Mg2Ga3CrS8 (space group R-3m)
functional: ML-hybrid DFT (HSE06)
estimated smallest direct band-gap energy Eg,dir: 2.7 eV

triclinic rubidium tetraborate (space group P-1)
functional: ML-hybrid DFT (HSE06)
estimated smallest direct band-gap energy Eg,dir: 6.6 eV

monoclinic C18H6Mn3N12 (space group P2_1/c)
functional: ML-r2SCAN+rVV10
estimated smallest direct band-gap energy Eg,dir: 2.1 eV

triclinic NbVIn3Se2O13 (space group P-1)
functional: ML-DFT (r2SCAN)
estimated smallest direct band-gap energy Eg,dir: 1.2 eV

triclinic Ca2InRhF11 (space group P-1)
functional: ML-hybrid DFT (HSE06)
estimated smallest direct band-gap energy Eg,dir: 2.5 eV

monoclinic RbCaCsH4 (space group P2_1)
functional: ML-DFT (r2SCAN)
estimated smallest direct band-gap energy Eg,dir: 3.6 eV

monoclinic InBiO3 (space group C2/c)
functional: ML-r2SCAN+rVV10
estimated smallest direct band-gap energy Eg,dir: 3.4 eV

K10MoPt14O2Se2I2 (space group P1)
functional: ML-r2SCAN+rVV10
estimated smallest direct band-gap energy Eg,dir: 0.4 eV

rhombohedral TiGe6Te8 (space group R-3)
functional: ML-hybrid DFT (HSE06)
estimated smallest direct band-gap energy Eg,dir: 0.9 eV

Ca4P2S (space group I-42d)
functional: ML-DFT (r2SCAN)
estimated smallest direct band-gap energy Eg,dir: 2.2 eV

monoclinic K3VO2(MoO4)2 (space group P2_1)
functional: ML-hybrid DFT (HSE06)
estimated smallest direct band-gap energy Eg,dir: 5.0 eV

Be4SeS3 (space group P-3)
functional: ML-r2SCAN+rVV10
estimated smallest direct band-gap energy Eg,dir: 3.6 eV

orthorhombic BaAuPuTe3 (space group Cmcm)
functional: ML-r2SCAN+rVV10
estimated smallest direct band-gap energy Eg,dir: 0.5 eV

orthorhombic CsSb(SO4)2 (space group P2_12_12_1)
functional: ML-r2SCANh
estimated smallest direct band-gap energy Eg,dir: 5.8 eV

Cs2MgNiF6 (space group R3)
functional: ML-r2SCAN+U
estimated smallest direct band-gap energy Eg,dir: 5.3 eV

monoclinic La3RhGa2O8 (space group C2/m)
functional: ML-hybrid DFT (HSE06)
estimated smallest direct band-gap energy Eg,dir: 2.5 eV